Estimated by a model fitted to DFT

Zr(0001) grown on TaIr3(111)
functional: ML-r2SCAN+rVV10
work of separation W_sep: 5.22 J/m²

I-42m V3S(110) on Fm-3m HfN(100)
functional: ML-r2SCAN+rVV10
work of separation W_sep: 3.73 J/m²

Tl(10-10) grown on Co2AlSi2(01-11)
functional: ML-r2SCAN+rVV10
work of separation W_sep: 1.27 J/m²

MgSc2S4(100) grown on RbI(100)
functional: ML-r2SCAN+rVV10
work of separation W_sep: 0.36 J/m²

Pm-3m Ni3Si(111) on Fm-3m PbSe(111)
functional: ML-r2SCAN+rVV10
remark: this method failed a lab check: work of separation
work of separation W_sep: 1.07 J/m²

BaF2(111) grown on PbTi3O7(001)
functional: ML-r2SCAN+rVV10
work of separation W_sep: 0.97 J/m²

FePd(001) grown on Bi2O2Se(112)
functional: ML-r2SCAN+rVV10
remark: this method failed a lab check: work of separation
work of separation W_sep: 2.21 J/m²

Ti3AlN(111) grown on NiSi2(111)
functional: ML-r2SCAN+rVV10
work of separation W_sep: 3.36 J/m²

CuPd(110)/C40-structured TaSi2(0001) interface
functional: ML-r2SCAN+rVV10
remark: this method has passed no lab check, and failed one on pairs that react
work of separation W_sep: 4.04 J/m²

NdZn(111) grown on LiGa(111)
functional: ML-r2SCAN+rVV10
work of separation W_sep: 1.6 J/m²

LiPd(0001) grown on AlF3(10-14)
functional: ML-r2SCAN+rVV10
remark: this method failed a lab check: work of separation
work of separation W_sep: 1.36 J/m²

TiAl(101) grown on AlPO4(0001)
functional: ML-r2SCAN+rVV10
remark: this method failed a lab check: work of separation
work of separation W_sep: 2.01 J/m²

BaBiO3(10-1) grown on MgO(100)
functional: ML-r2SCAN+rVV10
work of separation W_sep: 0.91 J/m²

Cu3Al(001) grown on PdP2O6(210)
functional: ML-r2SCAN+rVV10
remark: this method failed a lab check: work of separation
work of separation W_sep: 1.85 J/m²

Pm-3m ZrRh3(100) on Fm-3m TbAs(100)
functional: ML-r2SCAN+rVV10
work of separation W_sep: 3.09 J/m²

TiC(100) grown on Pt(110)
functional: ML-r2SCAN+rVV10
work of separation W_sep: 3.24 J/m²